Estimates, from a fitted model

# ML-estimated band gap [eV]
Sr2FeTe3 0.91
Ag2CdCl4 3.73
Y1.2Er2.8OsI4 0.52
Rb2AgSbCl6 2.70
orthorhombic LiEuAsSe4 (Ama2, no. 40) 1.38
TbSbO4 4.09
B2SeI2O11 4.18
K4Na2LiSc2Cl13 5.38